Output of a DFT surrogate for possibly hypothetical materials (not first-principles results)

a Cu₃Au(111) coating on ZrC(110) (rock salt type) was studied in ML-r2SCAN+rVV10 (remark: this method failed a lab check), where its interface separation energy equals 3.23 J/m2.

Within ML-r2SCAN+rVV10, Re(0001) on Sr-ended SrZrO3(010) (orthorhombic perovskite structure) (remark: this method failed a lab check) is found to have an interface separation energy of 1.07 J/m2.

a CoAl(110) coating on Si₃N₄(0001) (β-silicon nitride structure) was studied in ML-r2SCAN+rVV10 (remark: this method failed a lab check), where its interface separation energy equals 2.14 J/m2.

a Pd(111) coating on KCl(110) (rock salt type) was studied in ML-r2SCAN+rVV10 (remark: this method failed a lab check), where its interface separation energy equals 0.61 J/m2.

Within ML-r2SCAN+rVV10, a Ni(111) coating on ZnO(112̄0) (wurtzite type) (remark: this method failed a lab check) is found to have an interface separation energy of 1.72 J/m2.

Ir(001) on Si3N4(0001) (α-silicon nitride structure) was studied in ML-r2SCAN+rVV10 (remark: this method failed a lab check), where its interface separation energy equals 2.79 J/m2.

a Mo(110) coating on NbB(111) (CrB type) was studied in ML-r2SCAN+rVV10 (remark: this method failed a lab check), where its interface separation energy equals 4.96 J/m2.

Within ML-r2SCAN+rVV10, Rh(001) on N-ended Ti3AlN(001) (antiperovskite structure) (remark: this method failed a lab check) is found to have an interface separation energy of 4.87 J/m2.

Within ML-r2SCAN+rVV10, V(110) on AlF3(01−12) (rhombohedral trifluoride structure) (remark: this method failed a lab check) is found to have an interface separation energy of 1.10 J/m2.

Within ML-r2SCAN+rVV10, a Ru(0001) coating on HfN(001) (rock salt type) (remark: this method failed a lab check) is found to have an interface separation energy of 3.95 J/m2.

an AgMg(110) coating on TaN-terminated TaN(112̄1) (ε-TaN structure) was studied in ML-r2SCAN+rVV10 (remark: this method failed a lab check), where its interface separation energy equals 2.03 J/m2.

Within ML-r2SCAN+rVV10, a Sr(111) coating on TiSi₂(111) (C49 structure) (remark: this method failed a lab check) is found to have an interface separation energy of 1.79 J/m2.

an Y(0001) coating on VC(001) (rock salt type) was studied in ML-r2SCAN+rVV10 (remark: this method failed a lab check), where its interface separation energy equals 3.04 J/m2.

Pb(001) on Li3PO4(010) (lithiophosphate structure) was studied in ML-r2SCAN+rVV10 (remark: this method failed a lab check), where its interface separation energy equals 0.30 J/m2.

Within ML-r2SCAN+rVV10, a TiN(001) coating on NbC(110) (rock salt type) (remark: this method failed a lab check) is found to have an interface separation energy of 2.70 J/m2.

Within ML-r2SCAN+rVV10, Pd(111) on Mo2C(101) (ζ-Fe2N structure) (remark: this method failed a lab check) is found to have an interface separation energy of 3.98 J/m2.